Output of a DFT surrogate for real and hypothetical materials.

We ran ML-DFT-r2SCAN on Ag3GaP2O8 (C2/m, #12) (T/K = 300) and found that its thermal diffusivity α (lattice only) is 0.5 mm²/s. When SnNa4O4 (P-1, #2) (T/K = 300) is calculated with ML-DFT-r2SCAN, the thermal diffusivity α (lattice only) is 1.3 mm²/s. We ran ML-r2SCAN+rVV10 on ordered Cd0.8Mg0.2S (Ima2, #46) (T/K = 300) and found that its thermal diffusivity α (lattice only) is 4 mm²/s. When NiCoLi6Na6O8 (P42/nmc, #137) (T/K = 300) is calculated with ML-r2SCAN+U, the thermal diffusivity α (lattice only) is 0.9 mm²/s. We ran ML-DFT-r2SCAN on Sr2O2H2BrCl (P3m1, #156) (T/K = 300) and found that its thermal diffusivity α (lattice only) is 1.6 mm²/s. When Ba5As4O15 (P-3m1) (at 300 K) is calculated with ML-DFT-r2SCAN, the thermal diffusivity α (lattice only) is 0.6 mm²/s. When LaGdO2SiN2 (P3m1, #156) (T/K = 300) is calculated with ML-DFT-r2SCAN, the thermal diffusivity α (lattice only) is 1.8 mm²/s. When BBa2N4Br (P4/mmm, #123) (T/K = 300) is calculated with ML-DFT-r2SCAN, the thermal diffusivity α (lattice only) is 1.2 mm²/s. We ran ML-DFT-r2SCAN on Ra2NdSbO6 (P21/c) (at 300 K) and found that its thermal diffusivity α (lattice only) is 0.8 mm²/s. When Ta3UK4O12 (Im-3m, #229) (T/K = 300) is calculated with ML-r2SCAN+U, the thermal diffusivity α (lattice only) is 3.0 mm²/s. We ran ML-r2SCAN+rVV10 on ordered Sr3As0.5P1.5 (P21/m, #11) (T/K = 300) and found that its thermal diffusivity α (lattice only) is 1.2 mm²/s. We ran ML-DFT-r2SCAN on ordered Ba0.875Ca0.125Sn2P2 (I-42m, #121) (T/K = 300) and found that its thermal diffusivity α (lattice only) is 0.6 mm²/s.